Machine-learning estimates, not calculations

We ran ML-predicted r2SCAN on the As_Si–V_Si complex in the -1 charge state in SiC (3C) and found that its hopping barrier for long-range diffusion is 3.93 eV.